Estimated by a model fitted to DFT

Calculations on cubic MgPd(100) deposited on cubic BaF2(111) with ML-estimated r2SCAN+rVV10 (remark: this method failed a lab check: work of separation) yield a work of separation of 0.64 J/m².

With ML-estimated r2SCAN+rVV10, we obtain for tetragonal Ti5Te4(110) deposited on tetragonal CoPt(001) a work of separation of 2.37 J/m².

Calculations on tetragonal InBi(001) deposited on tetragonal TbAsO4(110) with ML-estimated r2SCAN+rVV10 (remark: this method failed a lab check: work of separation) yield a work of separation of 0.34 J/m².

Calculations on hexagonal TaGe2(10-10) deposited on orthorhombic NiSi(001) with ML-estimated r2SCAN+rVV10 yield a work of separation of 3.25 J/m².